Predictions of a model fitted to DFT for materials that may not exist (not simulated directly).

ML-r²SCAN with hybrid band edges run on a-Sr0.8Si0.2O1.2 gate dielectric on AlGaAs2 (remark: a learned potential made the glass; this method failed a lab check) finished: electron barrier = 1.02 eV
ML-r²SCAN with hybrid band edges run on a-La2Zr2O7 gate dielectric on single-layer MoTe2 (remark: a learned potential made the glass; this method failed a lab check) finished: electron barrier = 2.66 eV
ML-r²SCAN with hybrid band edges run on a-TaYO4 gate dielectric on single-layer WS2 (remark: a learned potential made the glass; this method failed a lab check) finished: electron barrier = 1.78 eV
ML-r²SCAN with hybrid band edges run on a-Tb0.6Nd0.4O1.5 gate dielectric on GaN (remark: a learned potential made the glass; this method failed a lab check; 4f levels left out) finished: electron barrier = 1.33 eV